| formula | theory | interfacial dipole energy [eV] |
|---|---|---|
| InAs(100) deposited on PdSe2(001) | ML-r2SCAN+rVV10 | -0.02 |
| P3121 GeO2(10-10) on P63/mmc K3As(0001), fit 2 | ML-r2SCAN+rVV10 | 3.80 |
| Fm-3m Yb(100) on Fd-3m Ge(110) | ML-r2SCAN+rVV10 | -2.10 |
| WN(10-10) deposited on ZnGa2O4(100) | ML-r2SCAN+rVV10 | -0.06 |
| hexagonal CuAlO2(10-10) deposited on cubic GaN(100), fit 3 | ML-r2SCAN+rVV10 | -1.42 |
| RbTmO2(10-14) deposited on hexagonal MoS2(0001) | ML-r2SCAN+rVV10 | -0.94 |
| monoclinic MoO2(010) deposited on InP(110) | ML-r2SCAN+rVV10 | 1.38 |
| SiGe(110) deposited on KI(110) | ML-r2SCAN+rVV10 | 1.65 |
| TiAl3(112) deposited on AgAlS2(110) | ML-r2SCAN+rVV10 | -0.58 |
| Gd3Ga5O12(110) deposited on TeO2(110), fit 2 | ML-r2SCAN+rVV10 | -0.21 |
| Pt(110) deposited on CaMg2As2(10-11) | ML-r2SCAN+rVV10 | 2.28 |
| Sr3SiO5(110) deposited on CuInS2(110) | ML-r2SCAN+rVV10 | -2.36 |